# A fitted model's guesses for materials that may not exist (not simulated directly)

formula & theory & remark & separation work [J/m^2] \\
\hline
Fm-3m RbF(100) on P-3m1 Ni2In3(0001) & ML-r2SCAN+rVV10 & this method failed a lab check & 0.5 \\
Fm$\bar{3}$m Au(111) on top of P6$_3$/mmc Ti$_2$AlN(0001) & ML-r2SCAN+rVV10 & this method failed a lab check & 4.5 \\